# Machine-learning estimates for materials that may not exist (not first-principles results)

* tetragonal W<sub>5</sub>Si<sub>3</sub>(100)/monoclinic TiS<sub>3</sub>(001) interface: ML-r²SCAN+rVV10 (remark: this method failed a lab check) interfacial work of separation 1.8 J/m2
* cubic YZn(110)/cubic Fe(100) interface, lattice match 3: ML-r²SCAN+rVV10 (remark: this method failed a lab check) interfacial work of separation 2.8 J/m2
* fcc Pd(111)/cubic ZnGa<sub>2</sub>O<sub>4</sub>(100) interface: ML-r²SCAN+rVV10 (remark: this method failed a lab check) interfacial work of separation 1.7 J/m2
* rhombohedral CuInO<sub>2</sub>(11-20)/hexagonal ZnS(10-10) [4H polytype] interface: ML-r²SCAN+rVV10 (remark: this method failed a lab check) interfacial work of separation 1.0 J/m2
* L21 Co<sub>2</sub>MnAl(110)/tetragonal CoPt(100) interface: ML-r²SCAN+rVV10 (remark: this method failed a lab check) interfacial work of separation 4.7 J/m2
* orthorhombic Pd<sub>3</sub>Te<sub>2</sub>(010)/anti-Ruddlesden–Popper Ca<sub>4</sub>Bi<sub>2</sub>O(001) interface: ML-r²SCAN+rVV10 (remark: this method failed a lab check) interfacial work of separation 1.3 J/m2
* hexagonal WC(10-10)/orthorhombic LaAsTe(001) interface: ML-r²SCAN+rVV10 (remark: this method failed a lab check) interfacial work of separation 1.5 J/m2
* orthorhombic AgCuS(100)/orthorhombic BaSiN<sub>2</sub>(010) interface: ML-r²SCAN+rVV10 (remark: this method failed a lab check) interfacial work of separation 0.8 J/m2
* Pnma Sb2Se3(101) on Cmc21 ZrGeTe4(010): ML-r²SCAN+rVV10 (remark: this method failed a lab check) interfacial work of separation 0.2 J/m2
* Fm-3m Ag(100) on P63/mmc MnAs(10-10): ML-r²SCAN+rVV10 (remark: this method failed a lab check) interfacial work of separation 1.5 J/m2
* cubic YMg(110)/rhombohedral InBO<sub>3</sub>(10-14) interface: ML-r²SCAN+rVV10 (remark: this method failed a lab check) interfacial work of separation 2.7 J/m2
* F-43m ZnSe(110) on P-43m Cu3NbS4(100): ML-r²SCAN+rVV10 (remark: this method failed a lab check) interfacial work of separation 0.6 J/m2
* orthorhombic Co<sub>2</sub>Si(001)/orthorhombic K<sub>2</sub>S<sub>3</sub>(010) interface, lattice match 3: ML-r²SCAN+rVV10 (remark: this method failed a lab check) interfacial work of separation 2.1 J/m2
* trigonal Mg<sub>4</sub>Ta<sub>2</sub>O<sub>9</sub>(0001)/α-Cr<sub>2</sub>O<sub>3</sub>(0001) interface: ML-r²SCAN+rVV10 (remark: this method failed a lab check) interfacial work of separation 3.0 J/m2
* orthorhombic GeSe(100)/SiC(100) [F-43m] interface, lattice match 2: ML-r²SCAN+rVV10 (remark: this method failed a lab check) interfacial work of separation 2.8 J/m2
* rhombohedral LaCuO<sub>2</sub>(01-12)/tetragonal LiOH(001) interface: ML-r²SCAN+rVV10 (remark: this method failed a lab check) interfacial work of separation 0.5 J/m2
* rhombohedral CuAlO<sub>2</sub>(01-12)/cubic SrO(100) interface: ML-r²SCAN+rVV10 (remark: this method failed a lab check) interfacial work of separation 0.8 J/m2
* P-3m1 MgCl2(0001) on Pcca BiGaO3(010), fit 3: ML-r²SCAN+rVV10 (remark: this method failed a lab check) interfacial work of separation 0.1 J/m2
* Pnma Ca2Si(100) on Pm-3m NdZn(111): ML-r²SCAN+rVV10 (remark: this method failed a lab check) interfacial work of separation 1.8 J/m2
* P63mc ZnO(11-20) on I23 Bi12GeO20(110): ML-r²SCAN+rVV10 (remark: this method failed a lab check) interfacial work of separation 1.0 J/m2
* γ-Sr<sub>2</sub>GeSe<sub>4</sub>(100)/tetragonal WSi<sub>2</sub>(101) interface, lattice match 2: ML-r²SCAN+rVV10 (remark: this method failed a lab check) interfacial work of separation 0.9 J/m2
* cubic ScAl<sub>3</sub>(110)/bcc W(100) interface, lattice match 3: ML-r²SCAN+rVV10 (remark: this method failed a lab check) interfacial work of separation 4.4 J/m2
* cubic BeSe(110)/monoclinic TiS<sub>3</sub>(001) interface: ML-r²SCAN+rVV10 (remark: this method failed a lab check) interfacial work of separation 0.2 J/m2
* hexagonal Co(0001)/monoclinic Ta<sub>2</sub>O<sub>5</sub>(100) interface: ML-r²SCAN+rVV10 (remark: this method failed a lab check) interfacial work of separation 1.3 J/m2
* cubic MgAu(100)/cubic LaZn(110) interface: ML-r²SCAN+rVV10 (remark: this method failed a lab check) interfacial work of separation 2.4 J/m2
* cubic GaP(111)B/monoclinic Ta<sub>2</sub>Te<sub>3</sub>(20-1) interface: ML-r²SCAN+rVV10 (remark: this method failed a lab check) interfacial work of separation 0.4 J/m2
* Fd-3m Ge(110) on Cmce LaOS(201): ML-r²SCAN+rVV10 (remark: this method failed a lab check) interfacial work of separation 1.1 J/m2
* hexagonal Co(10-11)/sulvanite-type Cu<sub>3</sub>TaTe<sub>4</sub>(110) interface: ML-r²SCAN+rVV10 (remark: this method failed a lab check) interfacial work of separation 1.7 J/m2
* Im-3m Na(110) on P6322 Ni3N(0001): ML-r²SCAN+rVV10 (remark: this method failed a lab check) interfacial work of separation 1.7 J/m2
* hexagonal TaB<sub>2</sub>(10-12)/orthorhombic ScAlN<sub>2</sub>(010) [wurtzite (10-10)] interface: ML-r²SCAN+rVV10 (remark: this method failed a lab check) interfacial work of separation 2.9 J/m2
* cubic Nb<sub>3</sub>Sn(111)/trigonal SiO<sub>2</sub>(10-10) interface, lattice match 2: ML-r²SCAN+rVV10 (remark: this method failed a lab check) interfacial work of separation 3.3 J/m2
* orthorhombic FeAl<sub>6</sub>(111)/cubic C(100) interface: ML-r²SCAN+rVV10 (remark: this method failed a lab check) interfacial work of separation 4.0 J/m2